Estimates, from a fitted model

ML-estimated bulk modulus [GPa]
CaHfF$_{6}$, 45
Ca2CrO5, 62
Mg6IO, 49
MgH$_{16}$C$_{6}$P$_{6}$S$_{6}$O$_{6}$ (space group #2), 10
CaS$_{6}$, 20
Dy$_{2}$Se$_{3}$, 71
CrAs$_{2}$, 120
LiSi2RuO6, 110